Estimated by a model fitted to DFT

At the ML-estimated r2SCAN+rVV10 level, TaIr₃(111) on a Pd₃B(010) substrate shows a work of separation (WoS) of 4 J m-2.
According to ML-estimated r2SCAN+rVV10, Hf(0001) deposited on antifluorite-structured Na₂O(110) (remark: this method failed a lab check: a work of adhesion's change between two substrates) has an interfacial cleavage energy of 2 J m-2.